Estimated by a model fitted to DFT

Formula  Space group  System  Method  Remark  Result
zincblende BN  F4̄3m  migration of the Na_{B}–V_{B} pair, q = -5  surrogate DFT (r2SCAN)  -  migration barrier 3.37 eV
ordered Hf₀.₅Zr₀.₅O₂  Pc  Sc_{Hf}-Zn_{Hf} pair, chemically ordered alloy  surrogate hybrid DFT (HSE06)  -  binding energy (positive if they attract) (Sc_Hf(-1) + Zn_Hf(0) → Sc_Hf–Zn_Hf(-1)) 0.54 eV
wurtzite BeO  P6₃mc  Sbᵢ migration, q = +5  surrogate DFT (r2SCAN)  -  migration barrier 4.15 eV
low quartz (SiO₂)  -  Fᵢ-Kᵢ pair  ML-predicted hybrid DFT (HSE06)  -  binding energy (positive if they attract) (F_i(-1) + K_i(+1) → F_i–K_i(0)) 1.52 eV
monoclinic ZrO₂  -  O_{Zr}-Niᵢ pair  ML-hybrid DFT (HSE06)  shallow levels aren't counted  transition level below conduction band (0/-1) 2.19 eV
zincblende GaSb  F4̄3m  migration of the Ta_{Ga}–V_{Ga} pair, q = -2  estimated hybrid DFT (HSE06)  -  migration barrier 1.89 eV
orthorhombic YF₃  Pnma  Auᵢ migration, q = +3  ML-predicted hybrid DFT (HSE06)  -  migration barrier 2.06 eV
diamond (C)  -  P_{C}-Niᵢ pair  surrogate hybrid DFT (HSE06)  shallow levels aren't counted  transition level below conduction band (+1/0) 2.44 eV
4H-SiC  -  C_{Si}-Ti_{Si} pair  surrogate hybrid DFT (HSE06)  -  binding energy (positive if they attract) (C_Si(0) + Ti_Si(0) → C_Si–Ti_Si(0)) 0.07 eV
hafnon (HfSiO₄)  -  Re_{Hf}-Niᵢ pair  ML-hybrid DFT (HSE06)  shallow levels aren't counted  transition level above valence band (+5/+4) 1.1 eV
diamond-cubic Ge  Fd3̄m  migration of the Cu_{Ge}–V_{Ge} pair, q = +1  ML-predicted DFT (r2SCAN)  -  migration barrier 0.83 eV
rutile TiO2  P42/mnm  Mg on Ti's site next to Re on Ti's site  ML-hybrid DFT (HSE06)  -  binding energy (positive if they attract) (Mg_Ti(-2) + Re_Ti(+2) → Mg_Ti–Re_Ti(0)) 0.39 eV